These calculated values have been blurred a little, so none is exact

Calculations on a vacant oxygen site neighboring a substitutional aluminum impurity at the zinc site in InGaZnO$_{4}$ (space group P2/m) (chemically ordered alloy) with approximate HSE06 yield a transition level above valence band (+3/+1) of 2.37 eV.

With approximate HSE06, we obtain for a substitutional beryllium impurity at the indium site in bixbyite In$_{2}$O$_{3}$ (remark: the host may rearrange around Be_In(+1)) a transition level above valence band (+1/0) of 1.04 eV.

With approximate HSE06, we obtain for a substitutional yttrium impurity at the hafnium site neighboring a substitutional yttrium impurity at the hafnium site in HfZrO$_{4}$ (space group Pc) (chemically ordered alloy) (remark: the host may rearrange around Y_Hf–Y_Hf(+2); the host may rearrange around Y_Hf–Y_Hf(+1)) a transition level above valence band (+2/+1) of 0.8 eV.

Calculations on a substitutional niobium impurity at the hafnium site neighboring a substitutional nitrogen impurity at the oxygen site in monoclinic HfO$_{2}$ with approximate HSE06 yield a transition level above valence band (-1/-2) of 5.1 eV.

Calculations on a substitutional titanium impurity at the hafnium site neighboring a substitutional fluorine impurity at the oxygen site in hafnon (HfSiO$_{4}$) with approximate HSE06 yield a transition level above valence band (+1/0) of 3.68 eV.

With approximate HSE06, we obtain for an interstitial oxygen atom neighboring a substitutional boron impurity at the carbon site in 4H-SiC a transition level above valence band (+1/-1) of 1.67 eV.

Calculations on a vacant tungsten site neighboring a substitutional oxygen impurity at the selenium site in 2H-WSe$_{2}$ with approximate HSE06 yield a transition level above valence band (-1/-2) of 1.28 eV.

With approximate HSE06, we obtain for Au on Si's site next to P on Si's site in diamond cubic Si (space group Fd-3m) a transition level above valence band (+1/0) of 0.69 eV.

Calculations on a vacant antimony site neighboring a substitutional silicon impurity at the antimony site in zinc-blende GaSb with approximate HSE06 (remark: Si_Sb–v_Sb(-2) can rearrange into a lower defect; the host may rearrange around Si_Sb–v_Sb(-2); Si_Sb–v_Sb can rearrange into a lower defect) yield a transition level above valence band (0/-2) of 0.98 eV.

With approximate HSE06, we obtain for the nitrogen self-interstitial neighboring a substitutional arsenic impurity at the nitrogen site in wurtzite GaN (remark: As_N–N_i(-1) is lower with its parts further apart) a transition level above valence band (0/-1) of 2.92 eV.

With approximate HSE06, we obtain for an interstitial hydrogen atom neighboring a substitutional hafnium impurity at the aluminum site in theta-Al$_{2}$O$_{3}$ a transition level above valence band (0/-1) of 5.57 eV.

With approximate HSE06, we obtain for an interstitial hydrogen atom neighboring nitrogen at a substitutional site in diamond-cubic Ge (space group Fd-3m) (remark: N_Ge–H_i(-1) may not be converged) a transition level above valence band (0/-1) of 0.87 eV.

Calculations on a substitutional zirconium impurity at the scandium site in cubic Sc$_{2}$O$_{3}$ (space group Ia-3) with approximate HSE06 yield a transition level above valence band (+1/-1) of 5.7 eV.

With approximate HSE06, we obtain for an interstitial hydrogen atom neighboring a substitutional chlorine impurity at the oxygen site in monoclinic ZrO$_{2}$ (space group P2$_{1}$/c) a transition level above valence band (+4/+2) of 0.25 eV.

Calculations on the oxygen self-interstitial neighboring the oxygen self-interstitial in hexagonal La$_{2}$O$_{3}$ with approximate HSE06 yield a transition level above valence band (0/-2) of 1.55 eV.

With approximate HSE06, we obtain for a vacant boron site neighboring a substitutional magnesium impurity at the boron site in zinc-blende BN (remark: Mg_B–v_B(0) can rearrange into a lower defect; Mg_B–v_B can rearrange into a lower defect) a transition level above valence band (0/-1) of 1.69 eV.